# Learned estimates of DFT results for possibly hypothetical materials

formula	method	electron injection barrier [eV]
interface between potassium(110) and tin dioxide (110) (rutile type)	ML-r²SCAN+rVV10 with HSE06 band edges	-0.73
interface between indium(101) and strontium molybdate (001) (scheelite type)	ML-r²SCAN+rVV10 with HSE06 band edges	0.75
interface between calcium(001) and lanthanum scandate (100) (orthorhombic perovskite type)	ML-r²SCAN+rVV10 with HSE06 band edges	1.22
interface between nickel monoaluminide (110) and boron oxide (011̄1) (trigonal boria type)	ML-r²SCAN+rVV10 with HSE06 band edges	3.33